ML estimates for real and hypothetical materials.

[ML-r2SCAN] Cu3AlCa2Ge4 [P2/m, no. 10]: interband ε2 (0.75 eV) = 26.1
[ML-r2SCAN] InPt3Y2 [P63/mmc, no. 194]: interband ε2 (0.75 eV) = 48.4